Formula  Method  Remark  Result
cubic AgSbF6(110)/cubic GaAs(110) heterointerface  ML-r²SCAN+rVV10 with HSE06 band edges  -  VBO (AgSbF6 relative to GaAs) -2.52 eV
orthorhombic LaLuO3(100) contacted by orthorhombic Y3Ge4(001)  ML-r²SCAN+rVV10 with HSE06 band edges  this method failed a lab check  Schottky barrier to the conduction band 2.59 eV